Estimated by a model fitted to DFT

1. rock-salt NZr, V_Zr-mediated Lu_Zr diffusion: estimated r²SCAN migration barrier 4.38 eV
2. polar orthorhombic HfO2 in Pca21, orthorhombic, lithium-lithium pair (Li_Hf–Li_i): surrogate HSE06 binding energy (positive if they attract) (between neutral defects) 5.55 eV
3. 4H-CSi in P63mc, hexagonal, vanadium-for-silicon substitution neighboring vanadium in an interstitial position: ML-predicted HSE06 binding energy (positive if they attract) (vanadium_Si(-1) + vanadium_i(0) → vanadium_Si–vanadium_i(-1)) 1.39 eV
4. sinoite (N2OSi2), strontium-hydrogen pair (Sr_Si–H_i): estimated HSE06 (remark: shallow levels aren't counted) transition level above valence band (+1/0) 1.11 eV